Formula	Space group	System	Theory	Remark	Result
Zr2C	P-3m1	-	ML-r²SCAN	-	average linear thermal expansion coefficient at 300 K 5.7 10⁻⁶/K
ZnGaSbTe(11-20)	P3m1	-	ML-r²SCAN	-	ionization potential (IP) 4.97 eV
C14H15N3OS(11-1)	P21	from the bulk band edges	ML-HSE	-	ionization potential (IP) 5.79 eV
Pd(111) on MgTiO3(10−14) (ilmenite structure)	-	-	ML-r2SCAN+rVV10 with HSE06 band edges	-	Ec − EF at the interface 1.75 eV
C12H10Br2O6	P21/c	-	ML-r2SCAN+rVV10	-	average electron effective mass 4.9 m_e
Ca6Ge5Bi4S7	P-3c1	-	ML-r2SCAN and r2SCAN+rVV10	-	ε_inf 10.2
Rb2NaSbSe4	I-42m	-	ML-r2SCAN+rVV10	-	estimated band gap 1.90 eV
AgGa2Se4	P-42m	Ag/Ga site exchange, charge: 0	ML-r²SCAN	-	energy required to interchange two atoms on nearby lattice sites 0.46 eV
V5Ir	P-62m	-	ML-GGA-PBEsol	-	bulk resistivity at room temperature 17.5 μΩ-cm
amorphous Ga34Ge19S47	-	-	ML-r2SCAN+D3	a learned potential made the glass	per-atom formation energy -0.45 eV atom⁻¹
Ba2MgHfS5	Cmc21	at 300 K	ML-r2SCAN+rVV10	-	isotopically pure lattice thermal conductivity 1.77 W m-1 K-1
amorphous Zn73W27 oxide	-	-	ML-r²SCAN	a learned potential made the glass	static relative permittivity 12.9
GeO2	Pbcn	N_O center	ML-r2SCAN with HSE06 band edges	further charges may be stable	E(+/0) - E_VBM 1.07 eV
La2CoNi3As4	P-4m2	-	ML-HSE	-	estimated band gap 0.00 eV
Zr4Be2CN	P-3m1	-	ML-r²SCAN	-	enthalpy of formation -0.76 eV atom⁻¹
Fe13H18IFO	P21	-	ML-HSE	-	estimated band gap 2.00 eV